Surrogate-model predictions for possibly hypothetical materials (not simulated directly)

ML-r2SCAN with HSE06 band edges run on orthorhombic Li₃BS₃ (lithium orthothioborate) in #62, Li-site Ce (CeLi), in the growth limit that most favours this defect (remark: further charges may be stable) finished: formation energy with Fermi level at valence band top (charge +1) = 0.98 eV
ML-r2SCAN with HSE06 band edges run on PtZnO2 in P3m1, Cu on Zn's site, in the growth that favours it most (remark: further charges may be stable) finished: formation energy with Fermi level at valence band top (charge +1) = 0.10 eV
ML-r2SCAN with HSE06 band edges run on orthorhombic Cd₁₀Si₂Ge₃O₂₀ in #74, H interstitial (Hᵢ), in the growth limit that most favours this defect (remark: further charges may be stable) finished: formation energy with Fermi level at valence band top (charge +1) = -1.79 eV
ML-r2SCAN with HSE06 band edges run on InAlAs2 in I-42d, #122, bismuth dopant on an aluminum site, at the chemical potential limit most favorable to the defect (remark: further charges may be stable) finished: formation energy with Fermi level at valence band top (charge +1) = 0.78 eV
ML-r2SCAN with HSE06 band edges run on orthorhombic BaCu₂Se₂, Cu-site Mg (MgCu), in the growth limit that most favours this defect (remark: further charges may be stable) finished: formation energy with Fermi level at valence band top (charge +1) = 0.64 eV
ML-r2SCAN+rVV10 with HSE06 band edges run on monoclinic LaSc₃Te₆ in #11, Te antisite on the Sc site (TeSc), in the growth limit that most favours this defect (remark: further charges may be stable) finished: formation energy with Fermi level at valence band top (charge +1) = 1.34 eV
ML-r2SCAN with HSE06 band edges run on monoclinic FeP₄ (iron tetraphosphide) in #14, P-site Ge (GeP), in the growth limit that most favours this defect (remark: further charges may be stable) finished: formation energy with Fermi level at valence band top (charge +1) = 0.65 eV
ML-r2SCAN+rVV10 with HSE06 band edges run on GaAlSb2 in R3m, interstitial Sb, in the growth that favours it most (remark: further charges may be stable) finished: formation energy with Fermi level at valence band top (charge +1) = 3.03 eV
ML-r2SCAN+rVV10 with HSE06 band edges run on CdSe in P63mc, Br on Se's site, in the growth that favours it most (remark: further charges may be stable) finished: formation energy with Fermi level at valence band top (charge +1) = -1.02 eV
ML-r2SCAN with HSE06 band edges run on cubic YPdSb in #216, Sb-site O (OSb), in the growth limit that most favours this defect (remark: further charges may be stable) finished: formation energy with Fermi level at valence band top (charge +1) = 4.47 eV
ML-r2SCAN with HSE06 band edges run on tetragonal Li₈N₂Se in #109, F interstitial (Fᵢ), in the growth limit that most favours this defect (remark: further charges may be stable) finished: formation energy with Fermi level at valence band top (charge +1) = 0.85 eV
ML-r2SCAN with HSE06 band edges run on SrGa2Ge2O8 in P21/c, F on O's site, in the growth that favours it most (remark: further charges may be stable) finished: formation energy with Fermi level at valence band top (charge +1) = -2.13 eV
ML-r2SCAN with HSE06 band edges run on hexagonal ScAlGeO in #186, H interstitial (Hᵢ), in the growth limit that most favours this defect (remark: further charges may be stable) finished: formation energy with Fermi level at valence band top (charge +1) = 1.31 eV
ML-r2SCAN with HSE06 band edges run on cubic ordered In₀.₁₂₅Ga₀.₈₇₅P in #216, P self-interstitial (Pᵢ), in the growth limit that most favours this defect (remark: further charges may be stable) finished: formation energy with Fermi level at valence band top (charge +1) = 2.52 eV
ML-r2SCAN with HSE06 band edges run on monoclinic ZnPdO₃ in #12, O self-interstitial (Oᵢ), in the growth limit that most favours this defect (remark: further charges may be stable) finished: formation energy with Fermi level at valence band top (charge +1) = 2.05 eV
ML-r2SCAN+rVV10 with HSE06 band edges run on rhombohedral K₄ZnP₂ in #166, Zn antisite on the P site (ZnP), in the growth limit that most favours this defect (remark: further charges may be stable) finished: formation energy with Fermi level at valence band top (charge +1) = 0.75 eV